* CoSiPd3Rh in P4/mmm: ML-DFT-r2SCAN estimated VBM–CBM gap 0.00 eV
* PtAu$_3$As in I4/mmm: ML-r²SCAN+rVV10 estimated VBM–CBM gap 0.00 eV
* Ba4MnFe3B16 in Cmmm: ML-DFT-r2SCAN estimated VBM–CBM gap 0.00 eV
* GdCdGa in P$\bar{6}$2m: ML-DFT-r2SCAN estimated VBM–CBM gap 0.00 eV